{"formula": "NbMoS4 bilayer", "xc": "ML-r2SCAN+rVV10", "remark": "this method failed a lab check", "reversible work of separation per unit interface area [J/m²]": 0.379}
{"formula": "bilayer SbBiO3", "xc": "ML-r2SCAN+rVV10", "remark": "this method failed a lab check", "reversible work of separation per unit interface area [J/m²]": 0.403}
{"formula": "Mg2Fe2S5 bilayer", "xc": "ML-r2SCAN+rVV10", "remark": "this method failed a lab check", "reversible work of separation per unit interface area [J/m²]": 0.310}
{"formula": "VRhS4 bilayer", "xc": "ML-r2SCAN+rVV10", "remark": "this method failed a lab check", "reversible work of separation per unit interface area [J/m²]": 0.372}
{"formula": "Ta3CoSe8 bilayer", "xc": "ML-r2SCAN+rVV10", "remark": "this method failed a lab check", "reversible work of separation per unit interface area [J/m²]": 0.340}
{"formula": "PuS3 bilayer", "xc": "ML-r2SCAN+rVV10", "remark": "this method failed a lab check", "reversible work of separation per unit interface area [J/m²]": 0.323}
{"formula": "NbTe2Br2 bilayer", "xc": "ML-r2SCAN+rVV10", "remark": "this method failed a lab check", "reversible work of separation per unit interface area [J/m²]": 0.239}
{"formula": "Ca2O bilayer", "xc": "ML-r2SCAN+rVV10", "remark": "this method failed a lab check", "reversible work of separation per unit interface area [J/m²]": 0.436}
{"formula": "LiCSO3F3 bilayer", "xc": "ML-r2SCAN+rVV10", "remark": "this method failed a lab check", "reversible work of separation per unit interface area [J/m²]": 0.139}
{"formula": "bilayer LaSe3", "xc": "ML-r2SCAN+rVV10", "remark": "this method failed a lab check", "reversible work of separation per unit interface area [J/m²]": 0.343}
{"formula": "Cd2CuO2Br2 bilayer", "xc": "ML-r2SCAN+rVV10", "remark": "this method failed a lab check", "reversible work of separation per unit interface area [J/m²]": 0.274}
{"formula": "BeSiSe3 bilayer", "xc": "ML-r2SCAN+rVV10", "remark": "this method failed a lab check", "reversible work of separation per unit interface area [J/m²]": 0.261}
{"formula": "Bi2Te2Se bilayer", "xc": "ML-r2SCAN+rVV10", "remark": "this method failed a lab check", "reversible work of separation per unit interface area [J/m²]": 0.294}
{"formula": "AgFeGa2Se6 bilayer", "xc": "ML-r2SCAN+rVV10", "remark": "this method failed a lab check", "reversible work of separation per unit interface area [J/m²]": 0.331}
{"formula": "bilayer YPS4", "xc": "ML-r2SCAN+rVV10", "remark": "this method failed a lab check", "reversible work of separation per unit interface area [J/m²]": 0.217}
{"formula": "bilayer PO2I", "xc": "ML-r2SCAN+rVV10", "remark": "this method failed a lab check", "reversible work of separation per unit interface area [J/m²]": 0.178}
{"formula": "CrO(OH) bilayer", "xc": "ML-r2SCAN+rVV10", "remark": "this method failed a lab check", "reversible work of separation per unit interface area [J/m²]": 0.838}
{"formula": "BiTe2 bilayer", "xc": "ML-r2SCAN+rVV10", "remark": "this method failed a lab check", "reversible work of separation per unit interface area [J/m²]": 0.355}
{"formula": "CrCu2Se4 bilayer", "xc": "ML-r2SCAN+rVV10", "remark": "this method failed a lab check", "reversible work of separation per unit interface area [J/m²]": 0.354}
{"formula": "Ti5Ga2Se4 bilayer", "xc": "ML-r2SCAN+rVV10", "remark": "this method failed a lab check", "reversible work of separation per unit interface area [J/m²]": 0.417}
{"formula": "Nb3Cl8 bilayer", "xc": "ML-r2SCAN+rVV10", "remark": "this method failed a lab check", "reversible work of separation per unit interface area [J/m²]": 0.232}
{"formula": "bilayer PAsSe", "xc": "ML-r2SCAN+rVV10", "remark": "this method failed a lab check", "reversible work of separation per unit interface area [J/m²]": 0.290}
{"formula": "ZnC4H2O4(H2O)2 bilayer", "xc": "ML-r2SCAN+rVV10", "remark": "this method failed a lab check", "reversible work of separation per unit interface area [J/m²]": 0.621}
{"formula": "Zr2PTe2 bilayer", "xc": "ML-r2SCAN+rVV10", "remark": "this method failed a lab check", "reversible work of separation per unit interface area [J/m²]": 0.361}